Approximate values from a learned model for real and hypothetical materials (not calculations)

With ML-r2SCAN with hybrid band edges, we obtain for the 4H-SiC–La₀.₈Ti₀.₂O₁.₃₇N₀.₁₅ interface (remark: a learned potential made the glass; this method failed a lab check) a conduction band offset of La₀.₈Ti₀.₂O₁.₃₇N₀.₁₅ with respect to 4H-SiC of 0.22 eV.
With ML-r2SCAN+rVV10, we obtain for Cs₂LiTaTe₆S₃ (space group No. 62) a formation enthalpy of -0.78 eV/atom.
With ML-DFT (r2SCAN), we obtain for non-crystalline germanium-tellurium-selenium-sulfur (42 at.% Ge, 20 at.% Te, 23 at.% Se and 15 at.% S) (remark: a learned potential made the glass) a total dielectric constant (electronic + ionic) of 17.3.
With ML-r2SCAN+rVV10, we obtain for P63mc CuI(10-10) on F-43m LiAlSi(110), fit 2 (remark: this method failed a lab check) an interfacial work of separation of 0.73 J/m².
Calculations on chromium(III) phosphate (space group No. 62) with ML-r2SCAN+U and HSE06 yield a static relative permittivity of 7.4.
Calculations on β-Ga2O3/β-AlIn0.25Ga0.75O3 on β-In0.25Ga1.75O3(001) with an ML model of a dielectric-dependent hybrid + SOC (remark: this method failed a lab check) yield a conduction band offset of β-AlIn₀.₂₅Ga₀.₇₅O₃ with respect to β-Ga₂O₃ of 0.54 eV.
With an ML model of the study of a defect (r2SCAN+rVV10, against HSE06's band edges), we obtain for Ptᵢ in molybdenum diselenide (space group No. 160) (remark: further charges may be stable) a defect formation enthalpy at mid-gap E_F under the growth conditions most favourable to the defect of 2.55 eV.
With ML-r2SCAN+rVV10, we obtain for non-crystalline Hf-Y-Al-O (cation ratio Hf:Y:Al = 48:26:26) (remark: a learned potential made the glass) an E-modulus of 139 GPa.
Calculations on non-crystalline Al₂₁.₃Si₁₀.₁Ta₆O₅₃.₉N₈.₈ with ML-DFT (r2SCAN) (remark: a learned potential made the glass) yield a formation energy of -2.73 eV/atom.
With ML-DFT (r2SCAN), we obtain for sodium magnesium hydride (space group No. 62) (absolute temperature 300 K) a lattice thermal conductivity κ_l in the absence of isotopic disorder of 6.1 W/m·K.
With ML-DFT (r2SCAN), we obtain for a (211) slab of alpha-Mn-type Zr₅Re₂₄ a r2SCAN-calculated adsorption energy E_ads for NH₃ of -1.50 eV.
Calculations on Pm-3m MgAg(100) on I-42d CuBS2(110) with ML-r2SCAN+rVV10 with HSE06 band edges (remark: this method failed a lab check) yield a Schottky barrier to the conduction band of 1.15 eV.
Calculations on SrMn₂Mo₂PbF₂₀ (space group No. 36) with ML-hybrid DFT (HSE06) yield a clamped-ion dielectric permittivity ε(∞) of 2.46.
With ML-DFT (PBEsol), we obtain for a (110) slab of intermetallic Fe₂CuMg (space group No. 225) a work function φ of 4.24 eV.
Calculations on Bi₆Mo₂TeO₁₈ (space group No. 7) with ML-DFT (r2SCAN) yield an elastic shear modulus of 45.4 GPa.
With ML-DFT (r2SCAN), we obtain for the interface between Ga and HfSiO₄ (remark: a learned potential made the glass) a work per unit area to separate the interface without relaxation of 0.41 J/m².